Rough figures, taken from calculations and perturbed at random.

Modelling Ca migration by the vacancy mechanism in BN (F-43m, zinc-blende, on B's site, paired with a vacancy of B, charge -4) with approximate DFT-r2SCAN, one finds that the migration barrier (in all three dimensions) is 3.9 eV.
The table lists the approximate DFT-r2SCAN segregation energy at the deepest site for Cr in Ru at 450 K as about -0.14 eV.
Note that the approximate PBE0 transition level above valence band (+4/+2) for a S-on-O substitution complexed with a S-on-O substitution in monoclinic hafnium(IV) oxide (No. 14) (remark: a level of S_O–S_O may be missing) is 1.79 eV.
Within the approximate DFT-HSE06 approximation, the transition level below conduction band (0/-1) for substitutional Ge complexed with the Cl interstitial in diamond cubic elemental silicon (remark: at or just beyond a band edge in HSE06) takes the value about -0.1 eV.
The approximate DFT-r2SCAN data give the segregation energy at the deepest site for Ta alloyed with Nb (T = 900 K) as about -0.34 eV.
The approximate DFT-HSE06 prediction for the binding energy (positive if they attract) (between neutral defects) of a Zr-on-Al substitution complexed with a N interstitial in wurtzite aluminium nitride (No. 186) is about 3.79 eV.
The approximate DFT-HSE06 value of the binding energy (positive if they attract) (Fermi level at the valence band's top) for a Mo-on-W substitution complexed with an O-on-S substitution in 2H-tungsten(IV) sulfide (No. 194) is -0.01 eV.
Using approximate DFT-HSE06, we find that the binding energy (positive if they attract) (between neutral defects) for a P-on-S substitution complexed with a Se-on-S substitution in 2H-moly disulfide (No. 194) (remark: P_S–Se_S(-1) has its parts in two layers) is 0.0 eV.
If you need the valence band offset (Si0.5Ge0.5 less Si) for the interface of Si₀.₅Ge₀.₅ grown on (001) silicon (remark: the alloy is an ordered stand-in), approximate DFT-HSE06 gives about 0.5 eV.
For a CaFI/MoSe₂ heterobilayer, the electron barrier from the lower sheet into the upper at the approximate r2SCAN+rVV10 with HSE06 band edges level of theory is 1.76 eV.
With exchange and correlation described by approximate DFT-r2SCAN, the binding energy (positive if they attract) (Ta_Hf(-4) + Zr_Hf(0) → Ta_Hf–Zr_Hf(-4)) for a Ta-on-Hf substitution complexed with a Zr-on-Hf substitution in ferroelectric orthorhombic hafnium(IV) oxide (remark: some electrons of Ta_Hf–Zr_Hf(-4) may be the host's own; some electrons of Ta_Hf(-4) may be the host's own) is about 0.3 eV.
Within approximate r2SCAN+rVV10, the work of separation for Al₄CO₄(110) grown on YAlO₃(110) comes to about 1.93 J/m².
The entry for amorphous Ca0.7Si0.3O0.95N0.24 on GaN (remark: a learned potential made the glass; this method failed a lab check: barrier for electrons) records the approximate r2SCAN with hybrid band edges electron barrier as 1.3 eV.
The approximate r2SCAN+rVV10 with HSE06 band edges result for the electron barrier from the lower sheet into the upper of a PtSeTe/Mo₀.₂₅W₀.₇₅Se₂ heterobilayer is about -0.2 eV.
As for Al₀.₈₇₅Ga₀.₁₂₅As₀.₅P₀.₅/In₀.₂₅Al₀.₄₃₇₅Ga₀.₃₁₂₅As, coherently strained to (001)-oriented GaAs, the electron barrier from the first layer into the second with approximate HSE06 + SOC comes out at 0.12 eV.
